Surrogate-model predictions

Compound & Symmetry & Case & Theory & Remark & Result \\
\hline
wurtzite gallium(III) nitride & P63mc & defect pair of a copper-for-gallium substitution and a nitrogen self-interstitial & ML-predicted HSE06 hybrid DFT & - & binding energy of the complex (positive means attraction) for EF at the VBM 2.35 eV \\
InGaZnO4 & P2/m & Si on Ga's site next to a vacancy of Ga, an ordered alloy & ML-HSE06 hybrid DFT & shallow levels aren't counted & (+/2-) thermodynamic transition level above the valence band edge 1.38 eV \\
monoclinic hafnium dioxide & P21/c & defect pair of a sodium-for-hafnium substitution and a titanium-for-hafnium substitution & surrogate HSE06 hybrid DFT & shallow levels aren't counted & (-/3-) thermodynamic transition level above the valence band edge 1.69 eV \\
elemental silicon-I & - & defect pair of a substitutional selenium atom and a sodium interstitial defect & ML-predicted HSE06 hybrid DFT & - & binding energy of the complex (positive means attraction) for neutral defects 0.57 eV \\
w-aluminium nitride & - & defect pair of an iron-for-aluminum substitution and a tin-for-aluminum substitution & ML-HSE06 hybrid DFT & shallow levels aren't counted & (0/2-) thermodynamic transition level above the valence band edge 4.9 eV \\
2H-tungsten disulphide & P63/mmc & defect pair of an arsenic-for-sulfur substitution and an arsenic-for-sulfur substitution & surrogate HSE06 hybrid DFT & - & binding energy of the complex (positive means attraction) for (As_{S}–As_{S})[0] formed from As_{S}[0] + As_{S}[0] 0.65 eV \\
3C-carborundum & - & defect pair of an arsenic-for-carbon substitution and an arsenic-for-silicon substitution & ML-predicted HSE06 hybrid DFT & shallow levels aren't counted & (2+/+) thermodynamic transition level above the valence band edge 1.92 eV \\
theta-aluminium oxide & - & defect pair of a fluorine-for-oxygen substitution and a niobium-for-aluminum substitution & ML-estimated HSE06 hybrid DFT & - & binding energy of the complex (positive means attraction) for neutral defects 1.26 eV \\
monoclinic zirconium oxide & P21/c & defect pair of a lithium-for-zirconium substitution and a niobium-for-zirconium substitution & ML-predicted HSE06 hybrid DFT & - & binding energy of the complex (positive means attraction) for (Li_{Zr}–Nb_{Zr})[0] formed from Li_{Zr}[-] + Nb_{Zr}[+] 0.41 eV \\
ordered Hf0.5Zr0.5O2 & Pc & defect pair of a beryllium-for-hafnium substitution and a lithium-for-hafnium substitution, ordered alloy phase & ML-estimated HSE06 hybrid DFT & - & binding energy of the complex (positive means attraction) for (Be_{Hf}–Li_{Hf})[2-] formed from Be_{Hf}[-] + Li_{Hf}[-] 1.31 eV \\
β-gallia & - & Vac_{O}-mediated P_{O} diffusion, q=-1 & estimated r2SCAN meta-GGA & - & migration barrier 3.81 eV \\
rutile titania & - & cobalt diffusing interstitially, q=0 & ML-estimated r2SCAN meta-GGA & - & migration barrier 0.46 eV \\
β-trisilicon tetranitride & - & defect pair of an antimony-for-silicon substitution and an yttrium-for-silicon substitution & estimated HSE06 hybrid DFT & shallow levels aren't counted & (0/2-) thermodynamic transition level above the valence band edge 3.95 eV \\
wurtzite zinc(II) oxide & - & defect pair of a silver-for-zinc substitution and a manganese-for-zinc substitution & ML-estimated HSE06 hybrid DFT & - & binding energy of the complex (positive means attraction) for neutral defects 0.59 eV \\
bixbyite indium sesquioxide & - & defect pair of a lithium-for-indium substitution and a zirconium-for-indium substitution & surrogate HSE06 hybrid DFT & - & binding energy of the complex (positive means attraction) for (Li_{In}–Zr_{In})[-] formed from Li_{In}[2-] + Zr_{In}[+] 1.04 eV \\